Crystal	Space group	Method	Drude plasma energy ħΩ_p [eV]
BaAu₃Bi₃	No. 59	ML-DFT (r2SCAN)	3.6
Sr₂Zn₆Mg₃	No. 189	ML-DFT (r2SCAN)	4.6
Ti₂Ni₂Au₂ZnAl	No. 115	ML-DFT (r2SCAN)	3.9
Sr₂MgPdO₆	No. 225	ML-DFT (r2SCAN)	2.1
Sc5Sb3	P63/mcm	ML-DFT (r2SCAN)	2.4
Hf₃Pd₅	No. 123	ML-DFT (r2SCAN)	4.1
La₂Ca₃IrSb₄	No. 164	ML-DFT (r2SCAN)	2.1
Hf3Ru2Au	P4/mmm	ML-DFT (r2SCAN)	4.3